| crystal | symmetry | case | theory | remark | result |
|---|---|---|---|---|---|
| Sr3Mn2TiO9 | P63/mmc | - | ML-r2SCAN+U | - | compression modulus 176 GPa |
| MgAcAlO4 | P212121 | - | ML-DD-RSH-CAM with spin-orbit coupling | - | predicted band-gap energy 7.21 eV |
| hexagonal Ti2AlN(0001)/monoclinic magnesium metagermanate (110) interface | - | - | ML-r2SCAN+rVV10 with HSE06 band edges | this method failed a lab check | n-type Schottky barrier height 0.39 eV |
| MgMn2CoSe2O12 | P312 | - | ML-r2SCAN+U | - | compression modulus 158 GPa |
| monoclinic SrTa2S6 | P2_1/c | - | ML-r2SCAN+rVV10 | - | enthalpy of formation -1.41 eV atom⁻¹ |
| orthorhombic Li3PSe4 | Pmn2_1 | neutral vacancy on the Se sublattice (VSe), at the Se-rich extreme | ML-DFT-r2SCAN | - | formation energy E_f 1.39 eV |
| hexagonal RaTe | P6_3/mmc | - | ML-DFT-HSE06 | - | electronic contribution to the dielectric constant 5.35 |
| rhombohedral CoSc7I12 | R-3 | neutral vacancy on the I sublattice (VI), at the I-rich extreme | ML-r2SCAN+rVV10 | - | formation energy E_f 3.26 eV |
| orthorhombic K2LiAlN2 | Ibam | - | ML-DFT-r2SCAN | - | mh 2.28 m_e |
| cubic TbAl | Pm-3m | - | ML-DFT-r2SCAN | - | intraband plasma frequency 3.67 eV |
| a-Si0.82La0.13Al0.05O0.59N0.88 | - | - | ML-DFT-r2SCAN | a learned potential made the glass | zero-frequency dielectric constant 9.9 |
| Ac2YZrNi14 | Pmma | - | ML-DFT-r2SCAN | - | intraband plasma frequency 2.64 eV |
| (111)-oriented tetragonal Y3RhCu2 surface | P4/mmm | - | ML-DFT-r2SCAN | - | surface formation energy 1.26 J m-2 |
| a-SnO2-WO3-Ga2O3 (molar ratio 80.2:15.6:4.2) | - | - | ML-r2SCAN with HSE06's shift | a learned potential made the glass; this method failed a lab check | predicted Tauc bandgap Eg 3.09 eV |
| hexagonal Ta5N6(0001) on an orthorhombic yttrium orthoaluminate (110) substrate | - | - | ML-r2SCAN+rVV10 | this method failed a lab check | separation work 2.24 J m-2 |
| NaLiCd2B2O6 | Cm | - | ML-DFT-HSE06 | - | predicted band-gap energy 3.72 eV |